* La6MgGa (I4/mmm): ML-r2SCAN elastic shear modulus 18.7 GPa
* orthorhombic BaCa2PdO5 (barium calcium palladium oxide) (Immm): ML-r2SCAN elastic shear modulus 67 GPa